Properties predicted by machine learning for known or invented materials (not calculations)

| compound | space group | system | functional | formation energy E_f [eV] |
|---|---|---|---|---|
| tetragonal Ba2RhPd3As4 | P-4m2, tetragonal | point defect Vac_As[0], As-rich limit | ML-r2SCAN | 1.39 |
| orthorhombic HfTi2N4 | Cmcm, orthorhombic | point defect Vac_N[0], N-rich limit | ML-r2SCAN | 0.88 |
| tetragonal Y4Sc3S8 | I4/mmm, tetragonal | point defect Vac_Sc[0], Sc-rich limit | ML-r2SCAN | 0.97 |
| orthorhombic Pr5Tl3 | Cmmm, orthorhombic | point defect Vac_Tl[0], Tl-rich limit | ML-r2SCAN | 1.89 |
| rhombohedral Ti2RuAl3 | R-3m, rhombohedral | point defect Vac_Al[0], Al-rich limit | ML-r2SCAN | 2.57 |
| trigonal Sc2WOs3 | P-3m1, trigonal | point defect Vac_Sc[0], Sc-rich limit | ML-r2SCAN | 4.02 |
| SrGa4O7 | C2/c | neutral O vacancy, O-rich | ML-r2SCAN | 4.06 |
| Sb2TeS2 | R3m | neutral S vacancy, S-rich | ML-r2SCAN | 1.51 |
| NaCr2Te4 | R-3m | neutral Te vacancy, Te-rich | ML-r²SCAN+rVV10 | 1.35 |
| orthorhombic Nb3Si2B2 | Immm, orthorhombic | point defect Vac_B[0], B-rich limit | ML-r2SCAN | 0.92 |
| tetragonal Ag2MgSiS4 | I-42m, tetragonal | point defect Vac_S[0], S-rich limit | ML-HSE06+D3 | 2.67 |
| tetragonal Sc10Sn21Pd2 | P4/mmm, tetragonal | point defect Vac_Sn[0], Sn-rich limit | ML-r²SCAN+rVV10 | 0.18 |
| BaSb2O(BO3)2 | Cmcm | neutral O vacancy, O-rich | ML-r2SCAN | 4.12 |
| tetragonal Y4Mg3Fe | P4/mmm, tetragonal | point defect Vac_Mg[0], Mg-rich limit | ML-r2SCAN | 1.20 |
| triclinic NaSr6LiV2N8 | P-1, triclinic | point defect Va_N[0], N-rich limit | ML-r2SCAN | 3.24 |
| hexagonal PdSe | P63/mmc, hexagonal | point defect Vac_Se[0], Se-rich limit | ML-r2SCAN | 1.44 |